Estimates, from a fitted model

Columns: ML-estimated volume per atom [Å³]; ML-estimated Debye temperature [K]; ML-estimated bulk modulus [GPa]; ML-estimated enthalpy of formation [eV/at.]; ML-estimated shear modulus [GPa]
Cr2Sb5H7C4O14 | 13.50, 273, 28, -1.12, 15.7
lithium metaarsenite | 13.15, 340, 34, -1.82, 20.4
K8Al3RbP6 | 29.3, 242, 24, -0.70, 10.9
Cu3La | 18.40, 224, 71, -0.15, 24.4
SrAuP | 22.8, 260, 72, -0.93, 40.9
SbSrBrO2 | 20.3, 227, 44, -2.21, 21.6
P2H6Hf3OF14 | 12.58, 234, 26, -2.64, 12.4
GaIrAu [P-62m] | 15.21, 214, 200, -0.24, 52